Output of a DFT surrogate for known or invented materials.

- GaAs0.1875P0.25Sb0.5625/ZnSe0.875Te0.125 on AlAs0.125P0.875(001): ML-HSE06+SOC (remark: this method failed a lab check) CBM of ZnSe0.875Te0.125 relative to GaAs0.1875P0.25Sb0.5625 0.05 eV
- Hg3SrS4 in P-43m, Hg-on-Sr antisite defect, at the allowed chemical potentials that minimize its formation energy: ML-r2SCAN+rVV10 with HSE06 band edges (remark: further charges may be stable) formation energy (EF = Eg/2) 0.08 eV
- amorphous Sb38Ge31Te24Se7: ML-r2SCAN+rVV10 (remark: a learned potential made the glass) mass density ρm 5.70 g/cc
- AlCo2Tb in Pmma: ML-r²SCAN (remark: 4f levels left out) predicted band gap 0.00 eV